Rough figures, taken from calculations and perturbed at random

{"compound": "HfO2", "space_group": "P21/c", "system": "Ti migration by the interstitial mechanism, monoclinic, charge +2", "method": "approximate DFT (r2SCAN)", "remark": "If the spin changes on the way, to 2 unpaired electrons, the barrier in r2SCAN could be as low as 2.66 eV; If the spin changes on the way, to 2 unpaired electrons, the barrier in HSE06 could be as low as 2.61 eV", "migration energy (Em) parallel to [1 0 1] [eV]": 2.96}